Predictions of a model fitted to DFT (not calculations).

trigonal YIr<sub>2</sub>P<sub>2</sub> (space group P3<sub>2</sub>21, #154), H<sub>i</sub>, in the growth limit that most favours this defect; ML-r2SCAN with HSE06 band edges (remark: further charges may be stable); midgap formation energy: 1.32 eV
rhombohedral PtIrTe<sub>6</sub> (space group R-3, #148); ML-r2SCAN+rVV10; shear modulus μ: 36.5 GPa
Ge4OS3 (space group P-1), Ge migration by the vacancy mechanism, charge: 2, path: the easiest; ML-HSE06 on a learned potential's paths; migration barrier E<sub>m</sub>: 0.77 eV
HfTiCu4O8 (space group P23); ML-r2SCAN+U; shear modulus μ: 60 GPa
Sc4ZrFe (space group P4/mmm); ML-r2SCAN; bulk modulus: 64 GPa
trigonal Tl<sub>2</sub>Zr(AsO<sub>4</sub>)<sub>2</sub> (space group P-3, #147); ML-HSE06; estimated electronic band gap: 5.00 eV
antimony(0001)/zirconium silicate (100) interface; ML-r2SCAN+rVV10 with HSE06 band edges; n-type barrier height: 2.04 eV
amorphous SiO<sub>2</sub>/HfO<sub>2</sub> with a mixed-oxide dipole layer (75% Bi, 25% U); ML-r2SCAN (remark: a learned potential made the glass; this method failed a lab check; the HfO2 is largely crystalline); V<sub>t</sub> shift: -0.500 V
orthorhombic AcPoHSe<sub>3</sub> (space group P222, #16); ML-r2SCAN; shear modulus μ: 19.1 GPa
monoclinic CaAl<sub>2</sub>F<sub>8</sub> (space group C2/m, #12), calculated at 300 K; ML-r2SCAN; isotope-pure lattice thermal conductivity (LTC): 4.3 W/mK
ruthenium(0001)/quartz-structured silica(0001) interface; ML-r2SCAN+rVV10 (remark: this method failed a lab check); interfacial work of separation: 0.37 J m-2
ZnRh5Ba2B2 (space group R3, no. 146); ML-r2SCAN; bulk modulus: 119 GPa
triclinic Ca<sub>4</sub>Ga<sub>12</sub>PdPt (space group P-1, #2); ML-r2SCAN, quasi-harmonic to first order; mean linear thermal expansion coefficient at 300 K from r2SCAN: 16.5 ppm/K
orthorhombic Ac<sub>2</sub>Ir (space group Pnma, #62), V<sub>Ir</sub> (q = 0), under iridium-rich conditions; ML-r2SCAN; E<sub>f</sub>: 2.19 eV
hexagonal AlCoTeO<sub>6</sub> (space group P6<sub>3</sub>22, #182); ML-r2SCAN, quasi-harmonic to first order; mean linear thermal expansion coefficient at 300 K from r2SCAN: 5.3 ppm/K
monoclinic strontium tellurate (SrTeO<sub>4</sub>) (space group C2/m, #12), (100) slab, from the bulk band edges; ML-r2SCAN+U; IP: 5.66 eV